Neural-network predictions for known or invented materials

Calculations on interstitial Sr (Srᵢ) diffusion in monoclinic Sr₄Ca₂GeWO₇ in P2₁/c (ion charge: 2, path: the easiest) with ML-HSE06 on a learned potential's paths yield a migration energy ΔEm of 0.50 eV.
With ML-HSE06 + SOC, we obtain for a GaSb₀.₄₃₇₅As₀.₅₆₂₅/GaSb₀.₃₇₅As₀.₆₂₅ heterostructure, strained to In₀.₈₇₅Ga₀.₁₂₅P (001) (remark: this method failed a lab check) a valence band step from GaAs₀.₆₂₅Sb₀.₃₇₅ to GaAs₀.₅₆₂₅Sb₀.₄₃₇₅ of 0.03 eV.
With ML-r2SCAN+rVV10, we obtain for 2L-TiCuP₂Se₆ (remark: this method failed a lab check) a separation energy per unit area of 0.278 J/m2.
With ML-r2SCAN+rVV10 with HSE06 band edges, we obtain for LiPd(0001) on top of KO(111) (remark: this method failed a lab check) an electron Schottky barrier of 3.37 eV.
Calculations on monoclinic Ti₈MnZnSn in P2/m with ML-r²SCAN yield a plasma energy of 1.78 eV.
With ML-r²SCAN, we obtain for monoclinic BiSbO₃ in C2/c an ion-clamped dielectric constant (r²SCAN) of 5.31.
Calculations on a NbIr(110)/HoTl(111) stack with ML-r2SCAN+rVV10 (remark: this method failed a lab check) yield a work of separation per unit area of 3.30 J/m2.
With ML-r2SCAN+rVV10, we obtain for 2L-MnI₂ (remark: this method failed a lab check) a separation energy per unit area of 0.198 J/m2.